Estimates, from a fitted model

For each compound: ML-estimated fundamental band gap [eV]; ML-estimated volume per atom [Å³]; ML-estimated compression modulus [GPa]; ML-estimated linear thermal expansion coefficient [10⁻⁶/K]; ML-estimated Debye temperature θ_D [K]
Sn0.11TePb0.89: 0.20, 33.0, 41.3, 21, 174
AgAl0.82Ga0.18Te2: 2.0, 29.6, 43.2, 7.6, 184
Cu2MgO3.9Cl0.1: 1.3, 10.19, 134, 11, 493
BiCuOS0.13Se0.87: 0.8, 17.29, 83, 17, 248
GaS0.7Se0.3: 2.4, 22.3, 33.4, 10, 236
Ti0.98Co0.02O2: 3.2, 10.68, 214, 7.1, 739
Hg7.5P2.8As1.2Cl6: 2.1, 24.9, 30.3, 24, 135
Rb3Cd2Cl7 (I4/mmm): 4.8, 29.4, 24.1, 26, 195
Zn0.89Cu0.11O: 2.9, 11.83, 141, 5.2, 410
LiSc0.6In0.4I4O12: 4.1, 14.74, 31.9, 24, 254
KZn2Bi3O7: 2.8, 16.58, 50, 12, 245
Tl2Gd2GeS4: 1.8, 25.0, 44.6, 13, 199
RbNdCdSe3: 2.4, 30.6, 26.5, 19, 175
Ca0.06Fe0.94P4: 0.25, 14.42, 129, 9, 692
CeCdPO: 1.2, 19.59, 86, 12, 298
KPrGeS4: 3.2, 26.0, 26.1, 18, 223
Ca0.9Co0.1TaNO2: 2.0, 12.45, 172, 9, 461
Na0.96Ti2FeH0.04O6: 2.1, 10.87, 158, 9, 589
Rb4Cd(PbI4)3: 2.1, 42.9, 13.3, 32, 110
Ba4Se3: 1.1, 35.8, 37.9, 20, 183
S0.98O0.02: 2.7, 25.9, 9.1, 32, 181
OPb2S: 1.1, 23.0, 35.3, 20, 159
IrBr4: 1.1, 28.5, 14.6, 29, 117
CsTe6P: 1.2, 37.3, 12.2, 29, 119